Properties predicted by machine learning for materials that may not exist (not simulated directly):

ML-r²SCAN+rVV10 with HSE06 band edges gives Rh (001) in contact with HfGeO4 (001) (scheelite type) an electron barrier of 2.39 eV. ML-r2SCAN meta-GGA gives CsTlSc2S4 (space group P-6m2) a static dielectric constant of 21.2.